Rough figures, taken from calculations and perturbed at random

approximate HSE06 gives one S atom in place of a host O atom adjacent to substitutional Al on the Hf site in monoclinic HfO2 (P21/c) (remark: a level of Al_Hf–S_O may be missing) an energy lowering upon pairing, Al_Hf(-1) + S_O(0) → Al_Hf–S_O(-1) of 1.34 eV.
approximate HSE06 gives a complex of N substituting for Te and a vacancy on the Zn site in zinc-blende ZnTe (remark: N_Te–v_Zn can rearrange into a lower defect) a binding energy (positive if they attract) (Fermi level at mid-gap) of -0.52 eV.